Estimates, from a fitted model

Columns: ML-estimated band gap [electron-volts]; ML-estimated enthalpy of formation [eV per atom]; ML-estimated melting temperature [K]; ML-estimated Debye temperature Θ_D [kelvin]; ML-estimated bulk modulus [gigapascals]
Rb2SnAg2S3.95Se0.05: 2.5 -0.79 1023 180 22
SbSCl: 2.3 -0.62 638 190 24
Hf0.99Ti0.01SrS3: 2.2 -2.07 1818 290 77
LiSbSe1.7S0.3: 0.9 -0.70 883 210 30
Cs3Dy0.94Sb1.06I9: 2.0 -1.27 912 110 12
K2Ag0.95Na0.05F4: 1.3 -2.27 828 260 36
TlYZnSe3: 1.9 -1.27 1292 190 35
monoclinic Na3InB2O6 (P2_1/c, no. 14): 4.3 -2.33 1449 450 72
SrAg2GeSe4: 1.4 -0.77 1119 180 41
Mg4Dy4H2S4O7: 3.9 -2.76 1703 380 100
Sm2VBr3O4: 2.3 -2.78 1286 230 47
V2Te4O13: 2.4 -1.57 935 300 40
Ba0.1Sr1.9ZnWO6: 3.7 -2.72 1920 370 140
BaCu2GeO4: 2.4 -1.78 1372 320 79
SbPbWClO5: 3.1 -1.72 1022 230 42
Zn2NF (zinc nitride fluoride): 3.3 -1.15 1505 370 100
K3Ga3SiSe8: 2.7 -1.05 983 180 22
La0.25Y0.75H3: 2.4 -0.62 1321 490 75
monoclinic DyCl2.7Br0.3 (C2/m, no. 12): 5.8 -2.55 1012 180 26
K6Ta1.89Nb2.11S22: 1.9 -0.99 937 210 20
BaScCuO3: 3.3 -2.84 1743 380 110
orthorhombic K3GaP2 (Ibam, no. 72): 1.5 -0.58 1007 230 23
K1.7Cu0.3ZnSe2: 2.6 -1.13 1141 210 28
NaLuGeO4 (sodium lutetium germanate): 5.2 -2.76 1714 390 100